formula & method & remark & result \\
\hline
Mg0.0625Cd0.125Zn0.8125O/GaN on ZnO(10−10) & ML-HSE06+SOC & this method failed a lab check & valence band offset ΔEv (positive if lower in GaN) 0.01 eV \\
Ge/AlAs0.5625P0.4375 on Si0.75Ge0.25(001) & ML-HSE06+SOC & this method failed a lab check & valence band offset ΔEv (positive if lower in AlAs0.5625P0.4375) 1.47 eV \\
GaAs/In0.5Al0.3125Ga0.1875P heterojunction, strained to AlAs (001) & ML-HSE06+SOC & this method failed a lab check & valence band offset ΔEv (positive if lower in In0.5Al0.3125Ga0.1875P) 0.65 eV \\
Si/SiGe (Ge fraction 0.9375) heterojunction, strained to GaP (110) & ML-HSE06+SOC & this method failed a lab check & valence band offset ΔEv (positive if lower in Si0.0625Ge0.9375) -0.99 eV \\
ZnCdS (Zn fraction 0.375)/In0.375Al0.625P0.9375Sb0.0625 heterojunction, strained to GaAs0.5P0.5 (001) & ML-HSE06+SOC & this method failed a lab check & valence band offset ΔEv (positive if lower in In0.375Al0.625P0.9375Sb0.0625) -1.07 eV \\
InGaP (In fraction 0.5)/GaAsSb (Sb fraction 0.8125) heterojunction, strained to GaAs (001) & ML-HSE06+SOC & this method failed a lab check & valence band offset ΔEv (positive if lower in GaAs0.1875Sb0.8125) -1.41 eV \\
GaP/AlAs on In0.3125Ga0.6875P(001) & ML-HSE06+SOC & this method failed a lab check & valence band offset ΔEv (positive if lower in AlAs) 0.14 eV \\
Ge/InGaP (In fraction 0.125) heterojunction, strained to Si0.5Ge0.5 (001) & ML-HSE06+SOC & this method failed a lab check & valence band offset ΔEv (positive if lower in In0.125Ga0.875P) 1.03 eV \\
InP/Al0.5Ga0.5Sb on GaSb(001) & ML-HSE06+SOC & this method failed a lab check & valence band offset ΔEv (positive if lower in Al0.5Ga0.5Sb) -0.63 eV \\
AlGaAs (Al fraction 0.125)/GaAsP (P fraction 0.875) heterojunction, strained to Al0.9375Ga0.0625As (001) & ML-HSE06+SOC & this method failed a lab check & valence band offset ΔEv (positive if lower in GaAs0.125P0.875) 0.15 eV \\
GaAsP (P fraction 0.3125)/InGaP (In fraction 0.4375) heterojunction, strained to GaAs (001) & ML-HSE06+SOC & this method failed a lab check & valence band offset ΔEv (positive if lower in In0.4375Ga0.5625P) 0.37 eV \\
In0.25Ga0.75As0.375P0.625/CdMgS (Cd fraction 0.5625) heterojunction, strained to GaAs (001) & ML-HSE06+SOC & this method failed a lab check & valence band offset ΔEv (positive if lower in Cd0.5625Mg0.4375S) 1.57 eV \\
AlGaN (Al fraction 0.6875)/In0.1875Al0.125Ga0.6875N heterojunction, strained to GaN (10−10) & ML-HSE06+SOC & this method failed a lab check & valence band offset ΔEv (positive if lower in In0.1875Al0.125Ga0.6875N) -0.46 eV \\
In0.5Al0.1875Ga0.3125As/InGaAs (In fraction 0.6875) heterojunction, strained to InP (001) & ML-HSE06+SOC & this method failed a lab check & valence band offset ΔEv (positive if lower in In0.6875Ga0.3125As) -0.15 eV \\
Al0.875Ga0.125As0.5625P0.4375/SiGe (Ge fraction 0.1875) heterojunction, strained to Ge (001) & ML-HSE06+SOC & this method failed a lab check & valence band offset ΔEv (positive if lower in Si0.8125Ge0.1875) -0.64 eV \\
In0.25Ga0.75As0.4375P0.5625/Al0.0625Ga0.9375As0.125P0.875 heterojunction, strained to GaP (110) & ML-HSE06+SOC & this method failed a lab check & valence band offset ΔEv (positive if lower in Al0.0625Ga0.9375As0.125P0.875) 0.48 eV \\
In0.6875Al0.25Ga0.0625P/Cd0.5625Mg0.4375S0.9375Te0.0625 heterojunction, strained to InAs0.125P0.875 (001) & ML-HSE06+SOC & this method failed a lab check & valence band offset ΔEv (positive if lower in Cd0.5625Mg0.4375S0.9375Te0.0625) 0.82 eV \\
In0.5Al0.0625Ga0.4375As/In0.375Al0.625As on InAs(001) & ML-HSE06+SOC & this method failed a lab check & valence band offset ΔEv (positive if lower in In0.375Al0.625As) 0.23 eV \\
InGaAs (In fraction 0.5625)/InGaAs (In fraction 0.25) heterojunction, strained to In0.625Al0.375P (110) & ML-HSE06+SOC & this method failed a lab check & valence band offset ΔEv (positive if lower in In0.25Ga0.75As) 0.14 eV \\
AlPSb (Sb fraction 0.1875)/AlAsP (P fraction 0.5) heterojunction, strained to GaAs (001) & ML-HSE06+SOC & this method failed a lab check & valence band offset ΔEv (positive if lower in AlAs0.5P0.5) 0.30 eV \\
InAs/Hg0.1875Cd0.8125S on CdS(001) & ML-HSE06+SOC & this method failed a lab check & valence band offset ΔEv (positive if lower in Hg0.1875Cd0.8125S) 1.30 eV \\
In0.1875Al0.5625Ga0.25P/Al0.9375Ga0.0625As0.5Sb0.5 on Si0.5Ge0.5(001) & ML-HSE06+SOC & this method failed a lab check & valence band offset ΔEv (positive if lower in Al0.9375Ga0.0625As0.5Sb0.5) -1.07 eV \\
InAs/HgZnSe (Hg fraction 0.625) heterojunction, strained to GaAs (001) & ML-HSE06+SOC & this method failed a lab check & valence band offset ΔEv (positive if lower in Hg0.625Zn0.375Se) 0.50 eV \\
InAs/AlAsSb (Sb fraction 0.5625) heterojunction, strained to In0.77Ga0.23As (001) & ML-HSE06+SOC & this method failed a lab check & valence band offset ΔEv (positive if lower in AlAs0.4375Sb0.5625) 0.06 eV \\
AlAsSb (Sb fraction 0.75)/AlAsSb (Sb fraction 0.8125) heterojunction, strained to InP (001) & ML-HSE06+SOC & this method failed a lab check & valence band offset ΔEv (positive if lower in AlAs0.1875Sb0.8125) -0.05 eV \\
AlGaAs (Al fraction 0.0625)/AlAsP (P fraction 0.0625) heterojunction, strained to In0.3125Al0.6875P (001) & ML-HSE06+SOC & this method failed a lab check & valence band offset ΔEv (positive if lower in AlAs0.9375P0.0625) 0.60 eV \\
SiGe (Ge fraction 0.78125)/InAlP (In fraction 0.125) heterojunction, strained to Si0.34375Ge0.65625 (001) & ML-HSE06+SOC & this method failed a lab check & valence band offset ΔEv (positive if lower in In0.125Al0.875P) 1.30 eV \\
In0.125Ga0.875As0.9375P0.0625/Ge heterojunction, strained to GaAs (110) & ML-HSE06+SOC & this method failed a lab check & valence band offset ΔEv (positive if lower in Ge) -0.54 eV \\
InAs/In0.625Al0.25Ga0.125Sb heterojunction, strained to GaSb (110) & ML-HSE06+SOC & this method failed a lab check & valence band offset ΔEv (positive if lower in In0.625Al0.25Ga0.125Sb) -0.76 eV \\
In0.25Ga0.75As0.75Sb0.25/In0.6875Al0.3125As0.3125P0.6875 on In0.25Al0.75Sb(001) & ML-HSE06+SOC & this method failed a lab check & valence band offset ΔEv (positive if lower in In0.6875Al0.3125As0.3125P0.6875) 0.52 eV \\
AlAsSb (Sb fraction 0.4375)/In0.375Al0.625As0.1875Sb0.8125 heterojunction, strained to In0.875Ga0.125As (001) & ML-HSE06+SOC & this method failed a lab check & valence band offset ΔEv (positive if lower in In0.375Al0.625As0.1875Sb0.8125) -0.46 eV \\
CdTe/ZnCdTe (Zn fraction 0.0625) heterojunction, strained to MgTe (110) & ML-HSE06+SOC & this method failed a lab check & valence band offset ΔEv (positive if lower in Zn0.0625Cd0.9375Te) 0.02 eV \\